Machine-learning estimates, not calculations

estimated hybrid DFT (HSE06) gives As on O's site next to interstitial H in alpha-quartz SiO2 (P3221) a binding energy E_b for neutral defects (positive if bound) of 4.63 eV.